Estimates for ideal, clean interfaces

[ML-estimated r2SCAN+rVV10] P63/mmc Tc(0001) on Pbcn W2C(101): W_sep = 5.03 J/m^2
[ML-estimated r2SCAN+rVV10] rutile-type IrO2 (110) on a trirutile MgSb2O6 (001) substrate (remark: this method failed a lab check: work of separation): W_sep = 1.97 J/m^2
[ML-estimated r2SCAN+rVV10] hexagonal Re (10-10) on an antifluorite Ir2P (100) substrate: W_sep = 6.36 J/m^2
[ML-estimated r2SCAN+rVV10] MAX-phase Ti2GaN (0001) on a cubic Li2Te (111) substrate (remark: this method failed a lab check: work of separation): W_sep = 1.23 J/m^2
[ML-estimated r2SCAN+rVV10] R-3m RbErS2(10-14) on Pnma BaCu2S2(001): W_sep = 1.4 J/m^2
[ML-estimated r2SCAN+rVV10] tetragonal Ta2B (001) on a cation-ordered rock-salt Li3NbO4 (100) substrate (remark: this method failed a lab check: work of separation): W_sep = 1.97 J/m^2
[ML-estimated r2SCAN+rVV10] cubic AlP (110) on an antifluorite Na2O (110) substrate: W_sep = 2.14 J/m^2
[ML-estimated r2SCAN+rVV10] hexagonal Ta4AlC3 (0001) on a hexagonal BN (0001) substrate (remark: this method failed a lab check: work of separation): W_sep = 0.51 J/m^2
[ML-estimated r2SCAN+rVV10] tetragonal Nb5Si3 (110) on a tetragonal AgInSe2 (110) substrate (remark: this method failed a lab check: work of separation): W_sep = 2.58 J/m^2
[ML-estimated r2SCAN+rVV10] body-centered cubic Ta (100) on a B1 HoS (100) substrate: W_sep = 2.21 J/m^2
[ML-estimated r2SCAN+rVV10] monoclinic CuAl (10-1) on a cubic ScPd3 (100) substrate: W_sep = 3.81 J/m^2
[ML-estimated r2SCAN+rVV10] tetragonal TaMoN (001) on a wolframite-type ZnWO4 (010) substrate (remark: this method failed a lab check: work of separation): W_sep = 1.13 J/m^2